monoclinic NaCaDySe$_{3}$ in P2$_{1}$/m
functional: ML-DFT-r2SCAN
remark: 4f levels left out
estimated least direct gap: 2.16 eV

tetragonal NaCa$_{2}$EuF$_{8}$ in I4/mmm
functional: ML-DFT-r2SCAN
estimated least direct gap: 1.01 eV